Crystal; Space group; Functional; Result
NbFeCoGa; P-6; ML-DFT-r2SCAN; plasma frequency 2.54 eV
W10Rh17Ir8Al12Ti3; Amm2, no. 38; ML-DFT-r2SCAN; plasma frequency 2.65 eV
AgCoY3; P-1, no. 2; ML-DFT-r2SCAN; plasma frequency 1.80 eV
BiCuBaAs; P4/nmm, no. 129; ML-r2SCAN+rVV10; plasma frequency 5.17 eV
Zn2Pd5Sb; Fmm2, no. 42; ML-DFT-r2SCAN; plasma frequency 4.58 eV
ZnFe2Y; I4_1, no. 80; ML-DFT-r2SCAN; plasma frequency 2.89 eV
Pd6WMg; P4/mmm, no. 123; ML-DFT-r2SCAN; plasma frequency 2.50 eV
WMnRuGa; F-43m; ML-DFT-r2SCAN; plasma frequency 2.05 eV
GaAu2Mg8; C2/m, no. 12; ML-DFT-r2SCAN; plasma frequency 5.57 eV
Cu2PtSn; Pmmn; ML-r2SCAN, from the Fermi surface; average unscreened plasma frequency 6.80 eV
Ga6InPd; Pmm2, no. 25; ML-DFT-r2SCAN; plasma frequency 6.28 eV
CaYAl4Ni3Ge4Ir4; P4/mmm, no. 123; ML-DFT-r2SCAN; plasma frequency 3.63 eV